Surrogate-model predictions

Ti3AlN(100) [Pm-3m] on InSe(0001) [P63/mmc] | estimated r2SCAN+rVV10 (remark: this method failed a lab check: work of separation) | ideal work of separation (W_sep) 1.3 J/m²
Gd2BiO2(001) [I4/mmm] on ThN(100) [Fm-3m] | estimated r2SCAN+rVV10 | ideal work of separation (W_sep) 1.9 J/m²
ZrS(001) [P4/nmm] on CaMoO4(001) [I41/a] | estimated r2SCAN+rVV10 (remark: this method failed a lab check: work of separation) | ideal work of separation (W_sep) 1.4 J/m²
P63/mmc Os(0001) on R-3m RbLaO2(0001) | estimated r2SCAN+rVV10 (remark: this method failed a lab check: work of separation) | ideal work of separation (W_sep) 0.6 J/m²
Pm-3m ScPt3(110) on I-42d CuGaSe2(101) | estimated r2SCAN+rVV10 (remark: this method failed a lab check: work of separation) | ideal work of separation (W_sep) 2.1 J/m²
In(001) [I4/mmm] on Zr(10-10) [P63/mmc] | estimated r2SCAN+rVV10 | ideal work of separation (W_sep) 2.5 J/m²
FeB-type TiB(210)/Fe(110) interface | estimated r2SCAN+rVV10 (remark: this method has passed no lab check, and failed one on pairs that react) | separation work 4.5 J/m²
P63/mmc NiSb(10-10) on R-3 ZnTiO3(10-14) | estimated r2SCAN+rVV10 (remark: this method failed a lab check: work of separation) | ideal work of separation (W_sep) 0.5 J/m²
R-3m RbHoS2(0001) on Amm2 BaTiO3(100) | estimated r2SCAN+rVV10 | ideal work of separation (W_sep) 0.5 J/m²
R-3m BaSiF6(10-10) on Fm-3m YN(100) | estimated r2SCAN+rVV10 | ideal work of separation (W_sep) 0.5 J/m²
Tc(0001) [P63/mmc] on PdCoO2(01-15) [R-3m] | estimated r2SCAN+rVV10 | ideal work of separation (W_sep) 3.5 J/m²
NbP(101) [I41md] on WC(10-10) [P-6m2] | estimated r2SCAN+rVV10 | ideal work of separation (W_sep) 3.5 J/m²
HfN(100) [Fm-3m] on RbYS2(11-20) [R-3m] | estimated r2SCAN+rVV10 (remark: this method failed a lab check: work of separation) | ideal work of separation (W_sep) 0.8 J/m²
YPd3(110) [Pm-3m] on NbSi2(10-10) [P6222] | estimated r2SCAN+rVV10 | ideal work of separation (W_sep) 3.8 J/m²
ZrGe2(010) [Cmcm] on Nb4AlC3(0001) [P63/mmc] | estimated r2SCAN+rVV10 | ideal work of separation (W_sep) 4.4 J/m²
RuAl(110) [Pm-3m] on AlB2(10-12) [P6/mmm] | estimated r2SCAN+rVV10 | ideal work of separation (W_sep) 3.9 J/m²
Ti6Ge5(110) [Ibam] on Re(10-11) [P63/mmc] | estimated r2SCAN+rVV10 | ideal work of separation (W_sep) 5 J/m²
RbHoO2(10-14) [R-3m] on Ba2TiO4(10-1) [P21/c] | estimated r2SCAN+rVV10 | ideal work of separation (W_sep) 0.9 J/m²
Nb2Se(100) [C2/m] on TlCl(110) [Pm-3m] | estimated r2SCAN+rVV10 (remark: this method failed a lab check: work of separation) | ideal work of separation (W_sep) 0.8 J/m²
P42/mnm ZnF2(100) on Pbam Bi2Al4O9(010) | estimated r2SCAN+rVV10 | ideal work of separation (W_sep) 0.4 J/m²
Ir(110) [Fm-3m] on SrF2(110) [Fm-3m] | estimated r2SCAN+rVV10 (remark: this method failed a lab check: work of separation) | ideal work of separation (W_sep) 0.7 J/m²
P4/mmm FePd(101) on P-3m1 BaMg2Bi2(0001) | estimated r2SCAN+rVV10 (remark: this method failed a lab check: work of separation) | ideal work of separation (W_sep) 1.6 J/m²
AlN(11-20) [P63mc] on TeO3(01-12) [R-3c] | estimated r2SCAN+rVV10 | ideal work of separation (W_sep) 3.1 J/m²
AgMg(110) on La2O3(0001) (A-type sesquioxide structure) | estimated r2SCAN+rVV10 (remark: this method failed a lab check: a work of adhesion's change between two substrates) | separation work 1 J/m²
TiTe2(0001) [P-3m1] on NiSi2(111) [Fm-3m] | estimated r2SCAN+rVV10 | ideal work of separation (W_sep) 0.8 J/m²
Al3Sc(111) on KTaO3(110) (cubic perovskite structure) | estimated r2SCAN+rVV10 (remark: this method failed a lab check: a work of adhesion's change between two substrates) | separation work 1.2 J/m²
Fm-3m ZrN(100) on Pm-3m Ti3AlC(100) | estimated r2SCAN+rVV10 | ideal work of separation (W_sep) 2.7 J/m²
Fe(110) [Im-3m] on RbErO2(10-14) [R-3m] | estimated r2SCAN+rVV10 (remark: this method failed a lab check: work of separation) | ideal work of separation (W_sep) 1.1 J/m²
YN(100) [Fm-3m] on RbErO2(0001) [R-3m] | estimated r2SCAN+rVV10 | ideal work of separation (W_sep) 0.2 J/m²
I-42d CuInTe2(110) on Fm-3m LiI(110) | estimated r2SCAN+rVV10 | ideal work of separation (W_sep) 0.5 J/m²
Zr2InN(0001) [P63/mmc] on V(111) [Im-3m] | estimated r2SCAN+rVV10 | ideal work of separation (W_sep) 3.9 J/m²
AlTi4N3(0001) [P63/mmc] on TlI(010) [Cmcm] | estimated r2SCAN+rVV10 (remark: this method failed a lab check: work of separation) | ideal work of separation (W_sep) 1.3 J/m²